These calculated values have been blurred a little, so none is exact

alpha-quartz SiO2 [P3221], Mg on Si's site next to interstitial Li by approximate HSE06 (remark: the host may rearrange around Mg_Si–Li_i(+2)) -> ε(+2/+1) referenced to the valence band edge 0.04 eV
rhombohedral LaAlO3, Si_Al-V_O complex by approximate HSE06 -> +3/+2 charge-state transition energy above the VBM 3.05 eV
monoclinic HfO2, one C atom in place of a host O atom and Y substituting for Hf side by side by approximate HSE06 -> 0/-2 charge-state transition energy above the VBM 3.54 eV
zinc-blende GaAs, substitutional Si on the As site immediately neighbouring Ga at a site normally held by As by approximate HSE06 -> transition level above valence band (0/-1) 0.39 eV
α-Al2O3 [R-3c], 1NN complex of Cl substituting for O with Zr on the Al sublattice by approximate HSE06 -> transition level above valence band (+2/+1) 5.4 eV
2H-WS2 [P63/mmc], 1NN complex of the W vacancy with substitutional Mo on the W site by approximate HSE06 (remark: Mo_W–v_W(-3) may not be converged) -> transition level for -2/-3 relative to the VBM 1.45 eV
HfZrO4 [Pc], nitrogen at an oxygen site, an ordered alloy by approximate HSE06 -> transition level above valence band (+3/+2) 1.5 eV
alpha-GaN, As on N's site next to As on N's site by approximate HSE06 -> transition level above valence band (+1/0) 1.34 eV